Provenance: each value below was estimated by a machine-learned model emulating the named method, and none was calculated or measured. Some random noise has been added.

Next is In(101) bonded to VC(110) (rock salt structure) with 3/4 ML of P in between (remark: this method has passed no lab check, and failed one on pairs that react), where estimated r2SCAN+rVV10 puts the work of separation (relaxed, with the impurity staying on whichever surface gives the lower energy) at 0.8 J/m².
The estimated r2SCAN prediction for the work of separation (relaxed separated slabs minus the joined interface, per unit area, with the impurity on its preferred side) of the interface between Bi(0001) and Sc-ended ScB2(0001) (aluminium diboride structure) containing 9.9e14 atoms/cm² of S (remark: not checked against measurements) is about 0.30 J/m2.
The film-substrate work of separation (including relaxation, with the impurity remaining on the surface where it is more stable) for the interface between Ta(110) and HfO2(-111) (baddeleyite structure) containing 1.3e15 atoms/cm² of N (remark: not checked against measurements), according to estimated r2SCAN, is 1.0 J/m².
Next is the Pt(111)/Pt-ended PtCoO2(0001) (delafossite structure) interface with 12.5 S atoms per square nanometre (remark: not checked against measurements), where estimated r2SCAN puts the relaxed film-substrate work of separation at about 1.0 J/m2.
The estimated r2SCAN result for the relaxed film-substrate work of separation of TiN(001) on caesium chloride-type RuSi(110) with 10.2 atoms of P per square nanometre between them (remark: not checked against measurements) is about 0.68 J/m².
For the relaxed work of separation for Cr(110) on TaN-ended TaN(11-21) (ε-TaN structure) with P at a dose of 1.1e15 cm^-2 where the two meet (remark: this method has passed no lab check, and failed one on pairs that react), the estimated r2SCAN+rVV10 value is about 1.9 J/m².
Estimated relaxed separation energy per unit area for Pt(001) bonded to BiOCl(001) (matlockite structure) with 4.0 atoms of O per square nanometre in between (remark: not checked against measurements) (estimated r2SCAN): 0.1 J/m².
Note on In(101) in contact with rutile-type MgF2(110) across an interface containing B at 2/3 monolayer coverage (remark: not checked against measurements): film-substrate work of separation (including relaxation, with the impurity remaining on the surface where it is more stable) with estimated r2SCAN is 0.17 J/m².
The estimated r2SCAN+rVV10 value of the relaxed work of separation (cost per unit area of detaching the film, with the impurity on the more favourable face) for the Mo(110)/pseudobrookite-type Ta3N5(110) interface after the addition of Ti at 1/2 monolayer coverage (remark: this method failed its lab check) is 2.9 J/m².
Estimated r2SCAN relaxed film-substrate work of separation for Pd(111) on wurtzite-type ZnO(10-10) with Mn at 4.0 atoms per nm² trapped beneath the film (remark: not checked against measurements): about 1.8 J/m2.
